Note: every value here is a machine-learned estimate of the named method's result; none was calculated or measured. Some random noise has been added.

This section concerns an extra O atom between lattice sites at the interface between Pb (fcc) and Si(111) (remark: an idealized interface), whose segregation energy in ML-estimated r2SCAN is -0.60 eV.
Density functional theory with ML-estimated HSE06 puts the binding energy (drop in energy from two distant neutral defects to one neutral pair) for B occupying one Ge site as a nearest neighbour of one F atom in place of a host Si atom in SiGe, ordered as zinc blende (the real alloy is random) at 1.1 eV.
The table lists the ML-estimated HSE06 association energy (energy released on pairing, with all species neutral) for S at a site normally held by O with Ge on the Al sublattice as its nearest neighbour in α-Al2O3 as about 0.0 eV.
The ML-estimated r2SCAN value of the relaxed adhesion energy (work per area to split the interface, minimized over which surface keeps the impurity) for rutile-type SnO2(101) coated with Cu(111), with a sheet density of 1.1e15 Cl atoms per cm² at the boundary (remark: not checked against measurements) is about 0.18 J/m2.
What does ML-estimated r2SCAN give for the interface segregation energy of a substitutional N atom at the interface of Ti2Pd3 on Si(001) (remark: an idealized interface)? -2.66 eV.
The ML-estimated r2SCAN prediction for the best-site segregation energy of an interface between Nb3In and Si(111) containing one Pd atom in an interstitial position (remark: an idealized interface) is -2.1 eV.
For 4H-SiC containing the Bi_Si substitutional defect and the H-on-C substitution as nearest neighbours, we find the ML-estimated HSE06 binding energy (neutral pair relative to its separate neutral parts, positive if bound) to be 4.2 eV.
The value we adopt for the ML-estimated HSE06 complex binding energy (sum of the two neutral formation energies minus that of the neutral pair) of interstitial Na paired with Ca substituting for Zr at nearest-neighbour distance in ZrO2 (P21/c) is 5.1 eV.
For reference, the ML-estimated HSE06 neutral-pair binding energy for an extra Sc atom between lattice sites adjacent to the W interstitial in GaSb is 0.70 eV.
The value we adopt for the ML-estimated r2SCAN+rVV10 relaxed separation work of Au(111) on LiTaO3(10-10) (lithium niobate structure) with Mg at a dose of 6.4e14 cm^-2 trapped beneath the film (remark: this method failed a lab check: a work of adhesion's change between two substrates) is 1.5 J/m2.
The ML-estimated HSE06 functional places the binding energy (cost of moving the two defects far apart, all species neutral) for a complex of a single Co atom replacing Si and the Sc-on-Si substitution at nearest-neighbour separation in SiGe, ordered as zinc blende (the real alloy is random) at 0.5 eV.
If ML-estimated HSE06 is used for an interstitial Mo atom next to Na at a site normally held by In in InP, the resulting neutral complex binding energy is 2.48 eV.
Note on As at a site normally held by Ge at the buried interface of Gd3Si5-covered Ge(001) (remark: an idealized interface): bulk-to-interface transfer energy (dopant energy at the best interface site minus that in the semiconductor) with ML-estimated r2SCAN is about -1.5 eV.
Note that the ML-estimated HSE06 pairwise binding energy for a pair of adjacent defects in SiGe, ordered as zinc blende (the real alloy is random) comprising Cr on the Si sublattice and one Cr atom in place of a host Si atom (remark: all defects neutral) is 0.5 eV.
In the ML-estimated r2SCAN+rVV10 description of Cu(001) on TiN(001) (rock salt structure) with 3/4 ML of S trapped beneath the film (remark: this method has passed no lab check, and failed one on pairs that react), the relaxed work of separation (cost per unit area of detaching the film, with the impurity on the more favourable face) is about 1.4 J/m2.
When one Al atom in an interstitial position at the Li/SiGe(110) interface (remark: an idealized interface) is treated with ML-estimated r2SCAN, the dopant segregation energy is about -1.78 eV.
ML-estimated r2SCAN+rVV10 predicts the relaxed work of separation (cost per unit area of detaching the film, with the impurity on the more favourable face) for Hf(0001) on baddeleyite-type HfO2(111) with N at an areal density of 7.5 nm^-2 between them (remark: this method failed a lab check: a work of adhesion's change between two substrates) to be 2.2 J/m².
For the interface segregation energy of an interstitial Zr atom at the interface between TiAl and Si(111) (remark: an idealized interface), ML-estimated r2SCAN yields -2.5 eV.
